Values estimated by a neural network for known or invented materials:

MgY2Se4 spinel / ML-r²SCAN+rVV10 / mean lattice thermal conductivity with one isotope of each element at 300 K by the Boltzmann equation in r2SCAN 5.8 W/(m K)